Machine-learning estimates, not calculations

- rock-salt MgO, N_O-Cr_i pair: ML-estimated HSE06 (remark: shallow levels aren't counted) transition level above valence band (+1/0) 4.07 eV